Estimates, from a fitted model

# ML-estimated microhardness [GPa]
Co₀.₁₃Zr₀.₈₇Ga₂ = 5.8
Cu0.03S1.94In0.735Cr2.205 = 3.24
Pm-3m MoSn3 = 3.00
Tl5Ga3 = 0.446
La6 Mo1 O12 = 6.4
Ba1 Er1 Li1 S3 = 2.72
Cd1 O8 Re2 = 2.85
ScRh₃B₀.₃N₀.₇ = 7.2
B6 S1 = 28.9
Au1 Er1 Pt1 = 3.31
Zr0.36Ta0.64B2 = 23.6
Co1 Ni1 Pd1 Rh1 = 1.68
Fe₀.₂₉Co₀.₇₁Pt = 2.36
B4 Ni1 Sc3 = 18.5
Ga6 Se1 = 2.61
Cu1 Ho1 S3 Sr1 = 2.88